Properties predicted by machine learning for real and hypothetical materials:

We ran ML-HSE06+SOC on the interface of Zn0.625Cd0.375Se0.4375Te0.5625 with ZnTe, pseudomorphic on InP(001) (remark: this method failed a lab check) and found that its hole barrier from the first layer into the second is -0.30 eV.

When In0.25Al0.75As0.4375P0.5625/Si0.46875Ge0.53125 on GaAs(001) is calculated with ML-HSE06+SOC (remark: this method failed a lab check), the hole barrier from the first layer into the second is -0.88 eV.

We ran ML-HSE06+SOC on MgS/In0.1875Ga0.8125As0.625P0.375 on GaAs(001) (remark: this method failed a lab check) and found that its hole barrier from the first layer into the second is -2.32 eV.

We ran ML-HSE06+SOC on In0.3125Al0.3125Ga0.375As/In0.4375Al0.4375Ga0.125As on InP(001) (remark: this method failed a lab check) and found that its hole barrier from the first layer into the second is 0.13 eV.

When Al0.875Ga0.125P/Al0.375Ga0.625As on GaSb(001) is calculated with ML-HSE06+SOC (remark: this method failed a lab check), the hole barrier from the first layer into the second is -0.43 eV.

We ran ML-HSE06+SOC on the interface of Zn0.9375Cd0.0625O with Ga0.4375Al0.5625N, pseudomorphic on ZnO(10−10) (remark: this method failed a lab check) and found that its hole barrier from the first layer into the second is 0.33 eV.

When Al0.875Ga0.125P/Al0.6875Ga0.3125P on GaAs(001) is calculated with ML-HSE06+SOC (remark: this method failed a lab check), the hole barrier from the first layer into the second is -0.12 eV.

We ran ML-HSE06+SOC on MgS0.4375Te0.5625/Hg0.4375Cd0.5Mg0.0625Se on InP(110) (remark: this method failed a lab check) and found that its hole barrier from the first layer into the second is -0.21 eV.